Estimates for ideal, clean interfaces

1. monoclinic MoO2 (10-1) on top of cubic YPd3 (110): ML-estimated r2SCAN+rVV10 work of interfacial separation 1.84 J/m^2
2. P4/mmm NbIr(110) on Pm-3m CsAu(110): ML-estimated r2SCAN+rVV10 (remark: this method failed a lab check: work of separation) work of interfacial separation 1.48 J/m^2
3. Pm-3m LuPd(100) on P42/mnm ZnSb2O6(100): ML-estimated r2SCAN+rVV10 (remark: this method failed a lab check: work of separation) work of interfacial separation 4.76 J/m^2
4. cubic Mo3Ge (111) on top of hexagonal YGa2 (11-20): ML-estimated r2SCAN+rVV10 work of interfacial separation 3.59 J/m^2
5. B2 TiTc (100) on top of orthorhombic MoP2 (010): ML-estimated r2SCAN+rVV10 work of interfacial separation 4.45 J/m^2
6. Fm-3m NiSi2(110) on I-42d CuGaSe2(110): ML-estimated r2SCAN+rVV10 (remark: this method failed a lab check: work of separation) work of interfacial separation 1.24 J/m^2
7. hexagonal Sr (10-11) on top of tetragonal ZnCN2 (110): ML-estimated r2SCAN+rVV10 (remark: this method failed a lab check: work of separation) work of interfacial separation 1.12 J/m^2
8. cubic BaSe (100) on top of chalcopyrite CaGeN2 (001): ML-estimated r2SCAN+rVV10 work of interfacial separation 0.77 J/m^2
9. Cmce CoGe2(110) on P-6m2 WC(10-10): ML-estimated r2SCAN+rVV10 work of interfacial separation 3.55 J/m^2
10. hexagonal TiB2 (0001) on top of loellingite FeAs2 (001): ML-estimated r2SCAN+rVV10 (remark: this method failed a lab check: work of separation) work of interfacial separation 4.7 J/m^2
11. tetragonal Ti2N (111) on top of rhombohedral Pt3Te4 (0001): ML-estimated r2SCAN+rVV10 work of interfacial separation 2.23 J/m^2
12. AlB2-type ThNi2 (10-10) on top of cubic AlP (110): ML-estimated r2SCAN+rVV10 (remark: this method failed a lab check: work of separation) work of interfacial separation 3.04 J/m^2